Neural-network predictions for known or invented materials (not first-principles results):

At the ML-r²SCAN+rVV10 level, Ag₂Rb₃CsAs₂S₈ (Pccm) shows a zero point energy of 30.1 meV/atom.